Estimates, from a fitted model

ML-estimated atomic volume [Å³]:
cubic Br₂F₄Rb₂Zr (No. 225): 24
Si6V7H20N2O23: 9.6
Ba₃MnMo₂O₉: 13.8
CMo₂O₂Tb: 12.8
Ga₆Se₈Yb: 25
orthorhombic Cl₄F₁₀Ga₂Si₂Zn (No. 19): 18.5
B9H9NCl3: 11.7
Cs₂LiSe₄V: 33
P-1 S3O4Cl4: 22
Cs₂CuH₅O₄Si₆: 17.7
O₃SiTl₃: 19.9
CsF₅O₃PTa: 17.2
I₁₀InTb₆: 38
VPbCoO4: 13.7
F₆In₂Si: 17.3
LiO₄Tc: 13.3
Ca₃Hf₂O₇: 13.1
triclinic Ag₂C₄As₂H₁₀O₇N (No. 2): 10.7
Ca₃Dy₂N₆O₂₇W₃: 13.0
As₇Ce₄Te₈: 28
Co₃H₂S₁.₉₉Mo₀.₀₁O₁₀: 10.8
Na2PdSe2O7.9Cl0.1: 15.1
K1.92Rb0.08ReI6: 39
NdOSe₂V: 18.5
CoH₆C₅N₂O₆: 10.1
CdH₅C₅Br₂ClO₃: 14.4
Ag₂RbS₄V: 25
CrSF4: 14.6
triclinic F₂H₁₄MoO₄S₄ (No. 2): 11.3
Ba₂GaSn₃: 33
Cl₁₄O₁₄W₉: 19.1
monoclinic FeKO₄V (No. 14): 15.1